# Approximate values from a learned model for real and hypothetical materials (not calculations)

Crystal, Functional, Remark, Formation energy [eV/atom]
AlHfTiOx glass (Al:Hf:Ti = 58:39:3), ML-r²SCAN+rVV10, a learned potential made the glass, -3.44
TiMgGeZrOx glass (Ti:Mg:Ge:Zr = 43:21:19:17), ML-r²SCAN+rVV10, a learned potential made the glass, -3.00
"Ge–Te–Se glass (11 at.% Ge, 40 at.% Te and 49 at.% Se)", ML-r²SCAN+rVV10, a learned potential made the glass, 0.01
"Si0.723C0.277:H glass (17 at.% H, density 2.222 g/cm³)", ML-r²SCAN+rVV10, a learned potential made the glass, 0.20
amorphous Al78Ge19Zr3 oxide, ML-r²SCAN+rVV10, a learned potential made the glass, -2.91
germanium silicon oxide glass (Ge0.84Si0.16O2), ML-r²SCAN+rVV10, a learned potential made the glass, -1.92
AlSiHfOx glass (Al:Si:Hf = 48:34:18), ML-r²SCAN+rVV10, a learned potential made the glass, -3.20
"Ta–Ge–Se glass (60 at.% Ta, 25 at.% Ge and 15 at.% Se)", ML-r²SCAN+rVV10, a learned potential made the glass, -0.23
TiAlZrOx glass (Ti:Al:Zr = 46:36:18), ML-r²SCAN+rVV10, a learned potential made the glass, -3.34
"Si0.91C0.09:H glass (33 at.% H, density 1.749 g/cm³)", ML-r²SCAN+rVV10, a learned potential made the glass, 0.19
"In–Ge–Sb–Se glass (11 at.% In, 20 at.% Ge, 13 at.% Sb and 56 at.% Se)", ML-r²SCAN+rVV10, a learned potential made the glass, -0.26
"Ca-Ta-La-O-N glass (cation ratio Ca:Ta:La = 56:34:10, N/(N+O) = 0.28)", ML-r²SCAN+rVV10, a learned potential made the glass, -2.72
"W–Te–Se glass (8 at.% W, 34 at.% Te and 58 at.% Se)", ML-r²SCAN+rVV10, a learned potential made the glass, -0.02
SiAlBOx glass (Si:Al:B = 71:17:12), ML-r²SCAN+rVV10, a learned potential made the glass, -2.93
InSnLaOx glass (In:Sn:La = 42:37:21), ML-r²SCAN+rVV10, a learned potential made the glass, -2.17
"Co–Fe–W glass (63 at.% Co, 19 at.% Fe and 18 at.% W)", ML-r2SCAN, a learned potential made the glass, 0.20
W-doped In2O3 glass (7 cation % W), ML-r²SCAN+rVV10, a learned potential made the glass, -1.83
amorphous Al53Ta47 oxide, ML-r²SCAN+rVV10, a learned potential made the glass, -3.11
amorphous Si48Ta34Ba18 oxide, ML-r²SCAN+rVV10, a learned potential made the glass, -3.08
"Si-Al-O-N glass (cation ratio Si:Al = 95:5, N/(N+O) = 0.25)", ML-r²SCAN+rVV10, a learned potential made the glass, -2.40
amorphous As55Se45 oxide, ML-r²SCAN+rVV10, a learned potential made the glass, -1.25
"Ga–Ge–Sb–Te glass (25 at.% Ga, 7 at.% Ge, 21 at.% Sb and 47 at.% Te)", ML-r²SCAN+rVV10, a learned potential made the glass, -0.13
"Fe–Ni–B glass (51 at.% Fe, 13 at.% Ni and 36 at.% B)", ML-r2SCAN, a learned potential made the glass, -0.05
Se–S glass (66 at.% Se and 34 at.% S), ML-r²SCAN+rVV10, a learned potential made the glass, 0.10
"B–C glass (5 at.% B and 95 at.% C, density 3.311 g/cm³)", ML-r²SCAN+rVV10, a learned potential made the glass, 0.57
InAlWZnOx glass (In:Al:W:Zn = 59:22:14:5), ML-r²SCAN+rVV10, a learned potential made the glass, -2.17
amorphous In50Al26Ni24 oxide, ML-r²SCAN+rVV10, a learned potential made the glass, -2.13
amorphous As12Se88, ML-r²SCAN+rVV10, a learned potential made the glass, 0.06
Sn-In-Zn-O glass (cation ratio Sn:In:Zn = 45:29:26), ML-r²SCAN+rVV10, a learned potential made the glass, -1.72
"Ge–Sb–Te–Se glass (31 at.% Ge, 3 at.% Sb, 39 at.% Te and 27 at.% Se)", ML-r²SCAN+rVV10, a learned potential made the glass, -0.04
ZrMgAlOx glass (Zr:Mg:Al = 61:29:10), ML-r²SCAN+rVV10, a learned potential made the glass, -3.46
"Si-Al-O-N glass (cation ratio Si:Al = 98:2, N/(N+O) = 0.15)", ML-r²SCAN+rVV10, a learned potential made the glass, -2.61